monoclinic ordered Mg0.75Cd0.25Sb (No. 4) by ML-r2SCAN+rVV10 (remark: without LO-TO splitting) => highest zone-center phonon 249 cm-1
trigonal lanthanum oxide (La2O3) (No. 159) by ML-r²SCAN (remark: without LO-TO splitting) => highest zone-center phonon 494 cm-1
tetragonal LuN3W (No. 75) by ML-r²SCAN (remark: without LO-TO splitting) => highest zone-center phonon 1008 cm-1
Rb2SnF6 (P-3m1) by ML-r²SCAN (remark: without LO-TO splitting) => highest zone-center phonon 567 cm-1